Rough figures, taken from calculations and perturbed at random

alpha-Al2O3, calcium substituting for aluminum next to a fluorine atom occupying an oxygen site by approximate HSE06 => binding energy (positive if they attract) (Fermi level at mid-gap) 0.11 eV
wurtzite GaN [P63mc], single F interstitial and Cd substituting for Ga side by side by approximate HSE06 (remark: Cd_Ga–F_i can rearrange into a lower defect; F_i can rearrange into a lower defect) => defect-pair binding energy for Cd_Ga(-1) + F_i(-1) → Cd_Ga–F_i(-2) -0.8 eV